Machine-learning estimates, not calculations

| formula | theory | remark | work of interfacial separation [J/m2] |
|---|---|---|---|
| BaMg₂Bi₂ (101̄1) [P3̄m1] with a CaZn₂P₂ (101̄1) [P3̄m1] overlayer | ML-predicted r²SCAN+rVV10 | - | 0.69 |
| V₂Se₉ (110) [C2/c] with a Co₂MnSi (110) [Fm3̄m] overlayer | ML-predicted r²SCAN+rVV10 | this method failed a lab check: work of separation | 1.84 |
| Pm-3m LaCd(100) on I-42d MgGeP2(110) | ML-predicted r²SCAN+rVV10 | this method failed a lab check: work of separation | 2.14 |
| K₃As (0001) [P6₃/mmc] with a CaSe (100) [Fm3̄m] overlayer | ML-predicted r²SCAN+rVV10 | - | 0.3 |
| P63/mmc Cd(0001) on I4/mcm CuAl2(211) | ML-predicted r²SCAN+rVV10 | - | 1.37 |
| I-42m V3S(101) on Cmcm TlI(010) | ML-predicted r²SCAN+rVV10 | this method failed a lab check: work of separation | 0.97 |
| Ti₈Se₃ (201̄) [C2/m] with a Cu₃Ge (100) [Pmmn] overlayer | ML-predicted r²SCAN+rVV10 | - | 3.65 |
| VB (001) [Cmcm] with a Ga (111) [Cmce] overlayer | ML-predicted r²SCAN+rVV10 | - | 3.97 |
| R-3m PdCoO2(0001) on P-3m1 HfSe2(0001) | ML-predicted r²SCAN+rVV10 | this method failed a lab check: work of separation | 2.03 |
| LiI (110) [Fm3̄m] with a TaSi₂ (0001) [P6₄22] overlayer | ML-predicted r²SCAN+rVV10 | this method failed a lab check: work of separation | 0.75 |
| BaS₃ (100) [P4̄2₁m] with a Ta₂Se (001) [P4/nmm] overlayer | ML-predicted r²SCAN+rVV10 | this method failed a lab check: work of separation | 0.37 |
| Th (110) [Fm3̄m] with a NbAs (103) [I4₁md] overlayer | ML-predicted r²SCAN+rVV10 | - | 2.81 |